Estimates from a network trained on simulations for known or invented materials:

ML-r²SCAN run on a-HfO2 with a largely disordered LaZr metal gate (remark: a learned potential made the glass) finished: ideal work of separation with unrelaxed surfaces = 3.5 J/m2
ML-r²SCAN run on a-Al2O3 with a Ta3In metal gate (remark: a learned potential made the glass) finished: ideal work of separation with unrelaxed surfaces = 1.2 J/m2
ML-r²SCAN run on a-ZrO2 with a largely disordered Hf3Be metal gate, with 7 O/nm² at the interface (remark: a learned potential made the glass) finished: ideal work of separation with unrelaxed surfaces = 3.6 J/m2
ML-r²SCAN run on a-HfO2 with a largely disordered Ni3Al metal gate (remark: a learned potential made the glass) finished: ideal work of separation with unrelaxed surfaces = 2.1 J/m2
ML-r²SCAN run on a-HfO2 with an Y3Bi metal gate, with 4.5 O/nm² at the interface (remark: a learned potential made the glass) finished: ideal work of separation with unrelaxed surfaces = 3.7 J/m2
ML-r²SCAN run on LuSn on amorphous ZrO2 with 7 O/nm² between them (remark: a learned potential made the glass) finished: ideal work of separation with unrelaxed surfaces = 4.0 J/m2
ML-r²SCAN run on a-HfO2 with a Mn3Ta metal gate (remark: a learned potential made the glass) finished: ideal work of separation with unrelaxed surfaces = 3.1 J/m2
ML-r²SCAN run on crystalline Ti3HfN4 on amorphous Al2O3 (remark: a learned potential made the glass) finished: ideal work of separation with unrelaxed surfaces = 1.4 J/m2
ML-r²SCAN run on Ni3Sc on amorphous Al2O3 with 2 O/nm² between them (remark: a learned potential made the glass) finished: ideal work of separation with unrelaxed surfaces = 3.0 J/m2
ML-r²SCAN run on a-HfO2 with a crystalline Hf3NbN4 metal gate, with 2 O/nm² at the interface (remark: a learned potential made the glass) finished: ideal work of separation with unrelaxed surfaces = 4.5 J/m2
ML-r²SCAN run on TiTc3 on amorphous Al2O3 (remark: a learned potential made the glass) finished: ideal work of separation with unrelaxed surfaces = 2.6 J/m2
ML-r²SCAN run on a-ZrO2 with a crystalline HfWC2 metal gate, with 4.5 O/nm² at the interface (remark: a learned potential made the glass) finished: ideal work of separation with unrelaxed surfaces = 3.7 J/m2
ML-r²SCAN run on a-ZrO2 with a Bi3Ru metal gate (remark: a learned potential made the glass) finished: ideal work of separation with unrelaxed surfaces = 0.1 J/m2
ML-r²SCAN run on crystalline TaC on amorphous Al2O3 (remark: a learned potential made the glass) finished: ideal work of separation with unrelaxed surfaces = 1.4 J/m2
ML-r²SCAN run on NiRh on amorphous HfSiO4 (remark: a learned potential made the glass) finished: ideal work of separation with unrelaxed surfaces = 1.0 J/m2
ML-r²SCAN run on crystalline Ta3TiC4 on amorphous Al2O3 (remark: a learned potential made the glass) finished: ideal work of separation with unrelaxed surfaces = 1.3 J/m2